Machine-learning estimates, not calculations

With ML-predicted HSE06, we obtain for the nearest-neighbour pair of Si at a site normally held by Hf and substitutional As on the Hf site in monoclinic HfO2 a binding energy of the +1 complex of 0.71 eV.
With ML-HSE06, we obtain for Ag substituting for Ga as a nearest neighbour of a single O interstitial in monoclinic Ga2O3 a binding energy with the Fermi level at the host's own trapped hole's level of 0.69 eV.
With estimated r2SCAN, we obtain for the +1 state of Ga in interstitial configuration in anatase TiO2 a rate-limiting migration barrier of 0.98 eV.
With ML-estimated HSE06, we obtain for a nearest-neighbor pair of Cr substituting for Si and a B atom occupying a Si site in 4H-SiC in P63mc a binding energy of the complex formed via B_Si(0) + Cr_Si(+1) → B_Si–Cr_Si(+1) of 0.71 eV.
Calculations on Nb(i) in charge state 0 in α-Al2O3 with ML-estimated r2SCAN yield an activation energy for migration of 2.27 eV.
Calculations on interstitial vanadium diffusion in zircon-type HfSiO4 (+3 charge state) with ML-DFT (r2SCAN) yield a migration barrier of 0.74 eV.
With estimated HSE06, we obtain for a Ca_Si substitution paired with a Mg_Zr substitution in zircon, ZrSiO4 (remark: shallow levels aren't counted) a transition level above valence band (-1/-2) of 1.53 eV.
With surrogate HSE06, we obtain for the La-on-Zr substitution as a nearest neighbour of one Fe atom in an interstitial position in monoclinic ZrO2 a binding energy (positive if they attract) (La_Zr(0) + Fe_i(+3) → La_Zr–Fe_i(+3)) of 0.51 eV.
With surrogate HSE06, we obtain for Sr on the Ga sublattice next to an interstitial Ni atom in zinc-blende GaAs a binding energy for E_F pinned at the valence band's top of 0.7 eV.
With surrogate HSE06, we obtain for Mg on Sn's site next to interstitial Na in tetragonal rutile SnO2 a binding energy of the neutral pair of 2.8 eV.
Calculations on the Lu_Hf-Si_Hf complex in HfZrO4 in Pc (an ordered alloy) with ML-estimated HSE06 (remark: shallow levels aren't counted) yield a -1/-3 thermodynamic level (from VBM) of 5.13 eV.
Calculations on the Cu_Ga-La_Ga pair in wurtzite GaN with ML-estimated HSE06 yield a pair binding energy at total charge -1 of 0.29 eV.
With ML-predicted HSE06, we obtain for S at an O site next to a Sc atom occupying a La site in hexagonal La2O3 (remark: shallow levels aren't counted) a location of ε(+2/0) above the valence band edge of 2.12 eV.
With ML-estimated HSE06, we obtain for one Nb atom in place of a host Zn atom immediately neighbouring a single Zn vacancy in crystalline InGaZnO4, with Ga and Zn ordered in rows a neutral binding energy of 5.24 eV.
Calculations on the B_In-Mo_In complex in bixbyite In2O3 with surrogate HSE06 yield a reaction energy gain for B_In(0) + Mo_In(+2) → B_In–Mo_In(+2) of 0.46 eV.
With surrogate r2SCAN, we obtain for Au(i)^-1 in ZnTe in F-43m (zinc-blende) an activation energy for migration of 0.72 eV.